Surrogate-model predictions

Crystal; Symmetry; System; Theory; Remark; Result
cubic Y2O3; -; complex of germanium in place of one yttrium atom and a manganese interstitial; ML-estimated HSE06; shallow levels aren't counted; -1/-2 ionization level above the VBM 4.87 eV
bixbyite In2O3; Ia-3; Be at an In site paired with a N_i interstitial; ML-estimated HSE06; shallow levels aren't counted; +1/0 ionization level above the VBM 2 eV
α-Al2O3; -; Zr_Al substitutional defect immediately neighbouring a single B atom replacing Al; ML-estimated HSE06; shallow levels aren't counted; thermodynamic charge transition level (0/-1) from the valence band 6.34 eV
SiGe, ordered as zinc blende (the real alloy is random); -; extra, interstitial Cu atom next to a N_i interstitial; ML-estimated HSE06; shallow levels aren't counted; position of the +1/0 level above the VBM 0.06 eV
4H-SiC; P63mc; Cr_C-O_C pair; ML-estimated HSE06; shallow levels aren't counted; +1/0 thermodynamic level (from VBM) 2.13 eV
zinc-blende GaAs; -; Se_As substitution next to a Cr_i interstitial; ML-HSE06; shallow levels aren't counted; +2/+1 level relative to the VBM 0.54 eV
monoclinic ZrO2; -; vacancy of Zr next to interstitial C; surrogate HSE06; shallow levels aren't counted; thermodynamic -3/-4 level above the valence band 4.51 eV
wurtzite ZnO; P63mc; P_O substitution beside B at a Zn site; ML-predicted HSE06; shallow levels aren't counted; transition level above valence band (+4/+2) 0.32 eV
wurtzite GaN; -; Hf_Ga substitution next to a nitrogen atom at an interstitial site; estimated HSE06; shallow levels aren't counted; transition level above valence band (+1/0) 1.7 eV
monoclinic HfO2; -; first-neighbour pair formed by the N_i defect and the Na_Hf substitutional defect; ML-HSE06; shallow levels aren't counted; thermodynamic +3/+2 level above the valence band 0.24 eV
wurtzite AlN; -; interstitial H atom adjacent to La occupying one Al site; ML-predicted HSE06; shallow levels aren't counted; ε(+1/-1) referenced to the valence band edge 3.5 eV
tetragonal SrTiO3; I4/mcm; Si occupying one Ti site next to Ni at a site normally held by Ti; surrogate HSE06; shallow levels aren't counted; 0/-1 ionization level above the VBM 0.98 eV
molybdenite (MoS2); P63/mmc; substitutional Al on the Mo sublattice paired with Hf replacing a Mo atom; surrogate HSE06; shallow levels aren't counted; energy of the -1/-2 transition above the valence band top 0.41 eV
beta-Ga2O3; C2/m; K_Ga-Sn_Ga pair; ML-predicted HSE06; shallow levels aren't counted; ε(0/-1) referenced to the valence band edge 1.23 eV
h-BN; P63/mmc; single Co interstitial and Ti at a site normally held by B side by side; ML-HSE06; shallow levels aren't counted; transition level above valence band (+1/0) 3.2 eV
rhombohedral LaAlO3; -; B_Al-V_O complex; ML-predicted HSE06; shallow levels aren't counted; thermodynamic +2/+1 level above the valence band 3.9 eV